Rough figures, taken from calculations and perturbed at random.

Using approximate HSE06, we find that the metastable (-1/-2) CTL above the VBM for the barium-nitrogen pair (Ba_{Hf}–N_{O}) in m-HfO2 is about 3.1 eV.
The approximate r2SCAN result for the ΔE_seg (In0.5Ga0.5As bulk → interface) of the Bi-for-As or Bi-for-P substitution at the heterointerface of In0.5Ga0.5As on (001)-oriented InP (0.72×10¹⁴ atoms/cm²) is about -0.05 eV.
Estimated electron barrier height shift for the P-for-Si substitution in layer 3 of wide a-Ti0.50(Si,Ge)0.50/Si0.5Ge0.5 interface sample 10 (site 1, NN: 1 Ge + 3 Si) (approximate HSE06+SOC): about -0.48 eV.
With approximate PBE0, the (0/-2) CTL above the VBM for the calcium-sulfur pair (Ca_{Hf}–S_{O}) in baddeleyite-type HfO2 is 3.5 eV.
Our approximate r2SCAN+rVV10 with HSE06 band edges estimate of the conduction band offset ΔEc (positive if lower in WSTe) for monolayer MoSi2N4 stacked on monolayer WSTe is -0.56 eV.
For reference, the approximate r2SCAN+rVV10 with HSE06 band edges valence band offset ΔEv (positive if lower in MgS) for ZnSb(100) on MgS(100) is 0.93 eV.
The short answer is that the approximate r2SCAN energy of the lowest-lying structure found with net charge -1 and pair distance 4.77 Å, referenced to the closest pair for the oxygen-phosphorus pair (O_{S}–P_{S}) in 2H-MoS2 is about -0.03 eV.
Checked the approximate r2SCAN maximum E_saddle among steps that move the dopant for B migration by the vacancy mechanism in Si (Fd-3m, diamond-cubic, on Si's site, paired with a vacancy of Si, charge 0, unpaired electrons: 1) and got about 2.98 eV.
What does approximate r2SCAN with hybrid band edges give for the conduction band offset (barrier for electrons) of a 1L MoSe2 channel with an a-SrO dielectric (remark: a learned potential made the glass; this method failed its lab check)? about 2.33 eV.
Turning to the GaAs/Si1−xGex (x = 0.9375) heterojunction, (110) orientation, at the in-plane lattice constant of GaAs, the approximate HSE06+SOC valence band offset ΔEv (positive if lower in Si0.0625Ge0.9375) amounts to -0.5 eV.
At the approximate HSE06 level, the binding energy for neutral defects (isolated defects minus complex) for the carbon-nitrogen pair (C_{Si}–N_{C}) in 3C-SiC (F-43m, no. 216) is about 0.49 eV.
The approximate HSE06 value of the (+3/+2) CTL below the CBM for the scandium-titanium pair (Sc_{Mg}–Ti_{Mg}) in MgO is about 3.59 eV.
